Estimates, from a fitted model

For each compound: ML-estimated temperature of fusion [K]; ML-estimated volume per atom [Å³]
PbO3 [I41/a], 903 13.7
NbSi, 2428 15.3
CsGd3F10, 1346 15.5
Al7Fe [R-3m], 1096 15.4
IF, 352 25
TcKS4 [I4_1/a], 842 26
Ca2Au, 1114 30
TiAg2S3, 1057 19.5
HfTi2, 1864 19.3
Ca6Ce3Al4As8P3, 1673 24
V2GaCuSe6, 1110 22
KCaBr3, 916 33
Cd0.75Mg0.25Se [Fm-3m], 1334 23
Ta18H10F3NO6Se4, 1446 12.7
BaZn2S4 [P2_1/m], 1266 23
Mn9Sb4, 1166 17.7